Learned estimates of DFT results for real and hypothetical materials (not first-principles results)

orthorhombic LaGaO3(100) covered by orthorhombic Ni2Si(001) by ML-r²SCAN+rVV10 with HSE06 band edges (remark: this method failed a lab check) → electron barrier height 1.81 eV
La2RuIn3 (space group P6_3/mmc, No. 194) by ML-r²SCAN → formation energy per atom -0.51 eV/atom
C18H20N8O2Pd (space group P-1, No. 2) by ML-r²SCAN+rVV10 → estimated VBM–CBM gap 2.58 eV
Ga2GeTe (110) surface (space group I-42d, No. 122) by an ML model of the study of adsorption in HSE06 (starting from r²SCAN's structures) → HSE06 adsorption energy of CO -0.25 eV
BaCuPaS4 (space group P222, No. 16), at 300 K by ML-r²SCAN → isotopically pure lattice thermal conductivity 1.18 W/mK
CaMg4CoCu2Si2Ni (space group I-4m2, No. 119) by ML-r²SCAN → bulk modulus B0 77 GPa
Pt4Ag (space group I4/mmm), (001) surface by ML-RPBE → DFT-RPBE adsorption energy E_ads of H -0.09 eV
Cu2Mn(PO4)2 (space group P1, No. 1) by ML-r²SCAN+U → effective mass of electrons 9.9 m_0
InSe(0001) [P6_3/mmc]/monoclinic Bi2Se3O10(100) junction by ML-r²SCAN+rVV10 (remark: this method failed a lab check) → separation work 0.17 J m⁻²
NdZrIr (space group P4/nmm, No. 129), neutral neodymium monovacancy, Nd-rich by ML-r²SCAN → E_form 2.70 eV
CaLa6GdTl5 (space group C2/c, No. 15) by ML-r²SCAN → bulk modulus B0 41.5 GPa
amorphous Ge20In29Se51 by ML-r²SCAN+rVV10 (remark: a learned potential made the glass) → tensile modulus 34.1 GPa
amorphous SiO2/HfO2 stack with an oxide layer whose cations are 75% zirconium and 25% silver by ML-r²SCAN (remark: a learned potential made the glass; this method failed a lab check; the HfO2 is largely crystalline) → Vth change -0.425 V
Pd(001)/Li3PO4(110) interface by ML-r²SCAN+rVV10 with HSE06 band edges → electron barrier height 5.02 eV
SrMg(PO4)2 (space group C2/m) by ML-r²SCAN+U and HSE06 → clamped-ion dielectric permittivity ε(∞) 2.67
HfO2 in contact with Ge by ML-r²SCAN with hybrid band edges (remark: a learned potential made the glass; this method failed a lab check) → conduction-edge offset (barrier for electrons) 2.70 eV
trigonal La2O3(01-11)/tetragonal KAgO(110) by ML-r²SCAN+rVV10 with HSE06 band edges → hole barrier from La2O3 into KAgO -0.26 eV
amorphous SiO2/HfO2 stack with an oxide layer whose cations are 75% scandium and 25% gadolinium by ML-r²SCAN (remark: a learned potential made the glass; this method failed a lab check; the HfO2 is largely crystalline) → Vth change -0.209 V
NaCuCoF6 (space group C2/c, No. 15) by ML-r²SCAN+U → effective mass (holes) 26.0 m_0
Tl3ZnCl5 (space group I4/mcm, No. 140) by ML-r²SCAN+rVV10 → effective mass of electrons 0.70 m_0
B1 KI(100) covered by cubic YSb(100) by ML-r²SCAN+rVV10 with HSE06 band edges (remark: this method failed a lab check) → electron barrier height 1.82 eV
RaMgF4 (space group P1, No. 1) by ML-HSE → estimated VBM–CBM gap 8.57 eV
Ga4Sb2Se9 (space group P2_1/m, No. 11) by ML-r²SCAN, over all directions → effective mass of electrons 0.49 m_0
Nb3Cu9SnS14 (space group P-1, No. 2), temperature: 300 by ML-r²SCAN → isotopically pure average lattice thermal conductivity at 300 K (r2SCAN, BTE) 2.11 W/mK
GdSbO4 (space group C2/c, No. 15) by ML-r²SCAN0 (remark: without LO-TO splitting) → highest phonon wavenumber at q = 0 (without LO–TO splitting) 762 cm⁻¹
BeAl2Si2O8 (space group I4_1/acd, No. 142) by ML-r²SCAN → static k value 8.0
Fe(110) on LaInO3(100) (orthorhombic perovskite structure) by ML-r²SCAN+rVV10 with HSE06 band edges → electron barrier height 1.01 eV
I-42d AgInS2(101) on P-3m1 Nd2O2Se(01-11) by ML-r²SCAN+rVV10 with HSE06 band edges (remark: 4f levels left out) → hole barrier from AgInS2 into Nd2O2Se -0.14 eV
Sc2WN4 (space group Fmm2) by ML-r²SCAN (remark: without LO-TO splitting) → highest phonon wavenumber at q = 0 (without LO–TO splitting) 854 cm⁻¹
Hf6MgAl15In3 (space group Im-3, No. 204) by ML-r²SCAN → free-carrier plasma frequency 3.42 eV
Mo13O33 (space group C2, No. 5), neutral oxygen monovacancy, O-rich by ML-r²SCAN → E_form 3.82 eV
LaAlTe4I2 (space group I212121) by ML-HSE → estimated VBM–CBM gap 1.40 eV